Estimates, from a fitted model

Columns: ML-estimated electronic permittivity; ML-estimated fundamental gap [electronvolts]
Li6MnSe4: 4.54, 3.0
GeP2S6: 5.2, 2.8
NaLaSO: 4.24, 4.0
mercury dihydride (HgH2): 4.96, 3.7
Cd0.86Mg0.14As2: 11.2, 1.1
MgAg2SnSe4: 6.6, 1.5
RhI2: 8.1, 1.5
CsBe2BrCl4: 2.61, 7.3
Sn2In2Te4Se (R-3m): 22.2, 0.54
Co0.48Fe0.52O: 5.2, 2.5
GdVAgF9: 2.56, 3.1
Sr0.83Zn0.17O: 3.58, 4.6
C3K: 2.81, 3.9
Ba2Cu(ClO)2: 4.36, 2.1
K2SrSnS4 (I-42m): 4.20, 3.2
K2SrSe2: 3.68, 3.2
Tl2W3O9: 6.2, 1.8
barium diselenite (BaSe2O5): 3.30, 4.4
Sr2Mg2Fe12O22: 4.83, 2.0
Na0.98Rb0.02I: 3.00, 5.8
K7Fe3Mo2O14: 3.34, 2.3
Rb4Lu3Nb3S14: 5.3, 2.0
Ca2TiNb2Pb3O12: 5.3, 3.4
Sr2Mg2Al12O22: 2.60, 6.6